Estimated by a model fitted to DFT

{"formula": "tetragonal Ba2Nb5O9 (001)/tetragonal Ba3TiS5 (001)", "xc": "ML-predicted r²SCAN+rVV10", "remark": "this method failed a lab check: work of separation", "ideal work of separation [J/m^2]": 0.9}
{"formula": "Fm-3m Ni(111) on Pn-3m Ag2O(100)", "xc": "ML-predicted r²SCAN+rVV10", "remark": "this method failed a lab check: work of separation", "ideal work of separation [J/m^2]": 3.3}
{"formula": "cubic TiN (100)/orthorhombic Pb2OClF (111)", "xc": "ML-predicted r²SCAN+rVV10", "remark": "this method failed a lab check: work of separation", "ideal work of separation [J/m^2]": 0.9}
{"formula": "α-MoGe2 (100)/CsCl-type NdCd (100)", "xc": "ML-predicted r²SCAN+rVV10", "ideal work of separation [J/m^2]": 3}
{"formula": "tetragonal Ta2Ni (101)/orthorhombic BaCO3 (001)", "xc": "ML-predicted r²SCAN+rVV10", "remark": "this method failed a lab check: work of separation", "ideal work of separation [J/m^2]": 1}
{"formula": "I41/a HfGeO4(001) on Fm-3m NaH(100)", "xc": "ML-predicted r²SCAN+rVV10", "ideal work of separation [J/m^2]": 0.7}
{"formula": "cubic ScPt (110)/hexagonal Dy (0001)", "xc": "ML-predicted r²SCAN+rVV10", "ideal work of separation [J/m^2]": 2.6}
{"formula": "Pb (111) in contact with Ti-terminated CaTiO3 (010)", "xc": "ML-predicted r²SCAN+rVV10", "remark": "this method failed a lab check: a work of adhesion's change between two substrates", "ideal work of separation [J/m^2]": 0.5}
{"formula": "trigonal MgCl2 (0001)/rhombohedral RbNdSe2 (0001)", "xc": "ML-predicted r²SCAN+rVV10", "ideal work of separation [J/m^2]": 0.2}
{"formula": "Fm-3m NbN(100) on P63/mmc Mg(10-11)", "xc": "ML-predicted r²SCAN+rVV10", "ideal work of separation [J/m^2]": 1.7}
{"formula": "La (111) in contact with Ni2Si (210)", "xc": "ML-predicted r²SCAN+rVV10", "remark": "this method has passed no lab check, and failed one on pairs that react", "ideal work of separation [J/m^2]": 3}
{"formula": "orthorhombic RuB2 (110)/cubic TiIr3 (110)", "xc": "ML-predicted r²SCAN+rVV10", "ideal work of separation [J/m^2]": 5.2}
{"formula": "cubic Ir (100)/cubic AlAs (110)", "xc": "ML-predicted r²SCAN+rVV10", "remark": "this method failed a lab check: work of separation", "ideal work of separation [J/m^2]": 4}
{"formula": "P4/mmm NbIr(110) on P63/mmc MnAs(10-10)", "xc": "ML-predicted r²SCAN+rVV10", "ideal work of separation [J/m^2]": 3.1}
{"formula": "tetragonal Ba2PbO4 (001)/orthorhombic V2MoO8 (010)", "xc": "ML-predicted r²SCAN+rVV10", "ideal work of separation [J/m^2]": 1.1}
{"formula": "R-3m TlBiTe2(10-14) on Cmcm SnSe(010)", "xc": "ML-predicted r²SCAN+rVV10", "ideal work of separation [J/m^2]": 0.4}